Machine-learning estimates, not calculations

Within ML-r2SCAN meta-GGA, Hf migration by the interstitial mechanism in YOF (R-3m) (rhombohedral, charge +2) is found to have a migration barrier of 2.13 eV. A S$_\text{O}$-Se$_\text{O}$ pair in monoclinic ZrO$_2$ was studied in estimated HSE06 hybrid DFT (remark: shallow levels aren't counted), where its transition level above valence band (+6/+4) equals 1.14 eV. Within ML-estimated HSE06 hybrid DFT, a F$_\text{i}$-Li$_\text{i}$ pair in wurtzite GaN (remark: shallow levels aren't counted) is found to have a transition level above valence band (+2/0) of 0.28 eV. Ca on Hf's site next to Li on Hf's site in monoclinic HfO2 (P21/c) was studied in ML-estimated HSE06 hybrid DFT (remark: shallow levels aren't counted), where its transition level above valence band (-1/-2) equals 1.58 eV. Within ML-estimated r2SCAN meta-GGA, Zr hopping between interstitial positions in α-quartz SiO$_2$ (q=+1) is found to have a migration barrier of 0.59 eV. Co migration by the interstitial mechanism in Si (Fd-3m) (diamond-cubic, charge +3) was studied in ML-r2SCAN meta-GGA, where its migration barrier equals 1.01 eV. Within ML-HSE06 hybrid DFT, Se on O's site next to interstitial Li in α-Al2O3 (R-3c) (remark: shallow levels aren't counted) is found to have a transition level above valence band (+4/+3) of 0.08 eV. Within surrogate HSE06 hybrid DFT, a Ga$_\text{Si}$-Si$_\text{i}$ pair in beta-Si$_3$N$_4$ (remark: shallow levels aren't counted) is found to have a transition level below conduction band (-1/-2) of 0.66 eV. Within ML-HSE06 hybrid DFT, In on W's site next to Sc on W's site in 2H-WSe2 (P63/mmc) (remark: shallow levels aren't counted) is found to have a transition level above valence band (-3/-4) of 1.42 eV. A B$_\text{Si}$-S$_\text{C}$ pair in zinc-blende SiC was studied in ML-predicted HSE06 hybrid DFT, where its binding energy (positive if they attract) (B_Si(-1) + S_C(+2) → B_Si–S_C(+1)) equals 2.1 eV. Within estimated HSE06 hybrid DFT, Al on B's site next to C on B's site in cubic BAs (F-43m) (remark: shallow levels aren't counted) is found to have a transition level below conduction band (+1/0) of 0.43 eV. Within ML-r2SCAN meta-GGA, Ru migration by the interstitial mechanism in Ge (Fd-3m) (diamond-cubic, charge +2) is found to have a migration barrier of 0.84 eV. Within surrogate HSE06 hybrid DFT, a W$_\text{Zr}$-V$_\text{Zr}$ pair in ZrSiO$_4$ (I4$_1$/amd) is found to have a binding energy (positive if they attract) (W_Zr(+2) + v_Zr(-4) → W_Zr–v_Zr(-2)) of 2.67 eV. Within ML-estimated HSE06 hybrid DFT, a Cr$_\text{i}$-Ni$_\text{i}$ pair in zincite (ZnO) is found to have a binding energy (positive if they attract) (Cr_i(+1) + Ni_i(+1) → Cr_i–Ni_i(+2)) of -0.08 eV. Within surrogate HSE06 hybrid DFT, a Li$_\text{In}$-V$_\text{In}$ pair in cubic In$_2$O$_3$ (remark: shallow levels aren't counted) is found to have a transition level below conduction band (0/-1) of 1.18 eV. Within ML-estimated HSE06 hybrid DFT, a C$_\text{O}$-Ga$_\text{O}$ pair in alpha-SnO (remark: shallow levels aren't counted) is found to have a transition level below conduction band (+3/+1) of 0.32 eV. Sc-vacancy-assisted migration of Sc-site Cd in bixbyite Sc$_2$O$_3$ (q=-4) was studied in estimated r2SCAN meta-GGA, where its migration barrier equals 2.31 eV. A Ge$_\text{Sn}$-V$_\text{Sn}$ pair in rutile SnO$_2$ was studied in ML-predicted HSE06 hybrid DFT (remark: shallow levels aren't counted), where its transition level below conduction band (-1/-3) equals 0.56 eV. Within estimated HSE06 hybrid DFT, a Fe$_\text{Al}$-O$_\text{N}$ pair in wurtzite AlN is found to have a binding energy (positive if they attract) (Fe_Al(-1) + O_N(+1) → Fe_Al–O_N(0)) of 1.2 eV. Si on F's site next to interstitial Cu in CaF2 (Fm-3m) was studied in ML-predicted HSE06 hybrid DFT, where its binding energy (positive if they attract) (between neutral defects) equals 4.93 eV. Ca on Ga's site next to Te on As's site in CuAu-I ordered InGaAs2 (P-4m2) (an ordered alloy) was studied in ML-estimated HSE06 hybrid DFT, where its binding energy (positive if they attract) (Ca_Ga(-1) + Te_As(+1) → Ca_Ga–Te_As(0)) equals 0.39 eV. Within estimated HSE06 hybrid DFT, a Na$_\text{La}$-H$_\text{i}$ pair in rhombohedral AlLaO$_3$ is found to have a binding energy (positive if they attract) (Na_La(-1) + H_i(+1) → Na_La–H_i(0)) of 0.76 eV. A Be$_\text{Ga}$-Li$_\text{Ga}$ pair in cubic GaAs was studied in estimated HSE06 hybrid DFT, where its binding energy (positive if they attract) (Be_Ga(-1) + Li_Ga(-1) → Be_Ga–Li_Ga(-2)) equals -0.16 eV. Br migration by the interstitial mechanism in BN (F-43m) (zinc-blende, charge +1) was studied in surrogate r2SCAN meta-GGA, where its migration barrier equals 2.91 eV.